# Estimates from a network trained on simulations for known or invented materials (not simulated directly)

Compound, Symmetry, System, Theory, Remark, Result
amorphous Sn53Al34Mg13 oxide, -, -, ML-r2SCAN+rVV10, a learned potential made the glass, tensile modulus 142 GPa
Ni2LaSi2, I4/mmm, -, ML-r²SCAN, -, room-temperature resistivity 25.6 μΩ-cm
Zn3Fr2S4, Ibam, at 300 K, ML-r2SCAN+rVV10, -, lattice thermal conductivity without isotope scattering 1.54 W/(m·K)
ZnSiN2 (zinc silicon nitride), Pna2_1, Li_Zn, ML-HSE, further charges may be stable, acceptor level (0/1-) above Ev 0.51 eV
rhenium diboride/indium phosphide (001), -, -, ML-r²SCAN, -, areal energy density of the interface 2.36 J m⁻²
fcc metallic rhodium, -, Si at infinite dilution, ML-r²SCAN, -, solution energy relative to the elemental solute -1.57 eV
FeB-type titanium monoboride (101)/cubic LaNi2(111) junction, -, -, ML-r2SCAN+rVV10, this method failed a lab check, work of separation per unit area 3.52 J m⁻²
antimony/CdZnTe2(001), -, -, ML-r²SCAN, -, areal energy density of the interface 0.57 J m⁻²
melt-quenched amorphous Ga9Ge15Se76 (at.%), -, -, ML-r2SCAN with HSE06's shift, a learned potential made the glass; this method failed a lab check, predicted Tauc band gap 1.59 eV
W5Si3, I4/mcm, "Si and W on each other's sites, charge: 0", ML-r²SCAN, -, formation energy of a close antisite pair 2.16 eV
Cd2TlLiTe4, I-42m, -, ML-r2SCAN+rVV10, -, bulk modulus K 33.9 GPa
Ga6TlZr6C9Sb2, P-3m1, -, ML-r²SCAN, -, ΔHf -0.51 eV/atom